BiGe12LaMoPt4Ta6 (111) (space group Cmm2, No. 35) was studied in ML-r2SCAN, where its work function Φ equals 4.28 eV. Within ML-r2SCAN+rVV10, a film of P6_3/mmc Ti (10-10) on P6_3mc FeN (10-10), lattice match 2 (remark: this method failed a lab check) is found to have an ideal work of separation (W_sep) of 4.81 J/m^2.